Surrogate-model predictions for real and hypothetical materials.

Compound  Symmetry  Case  Method  Remark  Result
Be4Al9Ge2Bi9Au3  I-4  -  ML-r2SCAN meta-GGA  -  states at Fermi level with spin-orbit coupling 0.173 per eV per atom
GaNdGe2O7  P2_1/c  -  ML-r2SCAN meta-GGA  -  electron polaron mass 0.54 m_e
NbLaNaAgO5  P4/nmm  Na monovacancy (VNa), optimal growth conditions for forming the defect  ML-r2SCAN with HSE06 band edges  further charges may be stable  formation energy with Fermi level at valence band top (charge +2) 0.89 eV
NiCoFe2  Fm-3m  -  ML-r2SCAN meta-GGA  -  size of the spin polarisation at Fermi level 73.4 %